Approximate values from a learned model for possibly hypothetical materials (not calculations)

* Cu5GeIn (P4/mmm): ML-DFT (r2SCAN) volume-specific absorption cross-section σ_abs/V of a small sphere in H₂O (700–1350 nm) 2.49 μm²/μm³
* Mn-Rh-Pt compound Mn3Rh3Pt2 (No. 65): ML-DFT (r2SCAN) volume-specific absorption cross-section σ_abs/V of a small sphere in H₂O (700–1350 nm) 3.41 μm²/μm³
* Zr-Ir-Al compound Zr3IrAl (No. 12): ML-DFT (r2SCAN) volume-specific absorption cross-section σ_abs/V of a small sphere in H₂O (700–1350 nm) 4.49 μm²/μm³
* Hf2YSn (P4/mmm): ML-DFT (r2SCAN) volume-specific absorption cross-section σ_abs/V of a small sphere in H₂O (700–1350 nm) 4.86 μm²/μm³
* Ni-Hf-Ti compound Ni2HfTi (No. 225): ML-DFT (r2SCAN) volume-specific absorption cross-section σ_abs/V of a small sphere in H₂O (700–1350 nm) 8.55 μm²/μm³
* Ti4AlSb (C2/m): ML-DFT (r2SCAN) volume-specific absorption cross-section σ_abs/V of a small sphere in H₂O (700–1350 nm) 4.60 μm²/μm³
* Sc-Ir-Ga compound Sc2IrGa (No. 225): ML-DFT (r2SCAN) volume-specific absorption cross-section σ_abs/V of a small sphere in H₂O (700–1350 nm) 7.75 μm²/μm³
* Y-Al compound YAl6 (No. 125): ML-DFT (r2SCAN) volume-specific absorption cross-section σ_abs/V of a small sphere in H₂O (700–1350 nm) 2.82 μm²/μm³
* Li6Mn3Si2Sn4Ge6 (No. 6): ML-DFT (r2SCAN) volume-specific absorption cross-section σ_abs/V of a small sphere in H₂O (700–1350 nm) 4.19 μm²/μm³
* Y-Sc-Ga compound YSc2Ga4 (No. 71): ML-DFT (r2SCAN) volume-specific absorption cross-section σ_abs/V of a small sphere in H₂O (700–1350 nm) 6.56 μm²/μm³
* Sc4Ga2SbS (No. 187): ML-DFT (r2SCAN) volume-specific absorption cross-section σ_abs/V of a small sphere in H₂O (700–1350 nm) 6.20 μm²/μm³
* Ca4Pd2Ag3 (P-3m1): ML-DFT (r2SCAN) volume-specific absorption cross-section σ_abs/V of a small sphere in H₂O (700–1350 nm) 4.50 μm²/μm³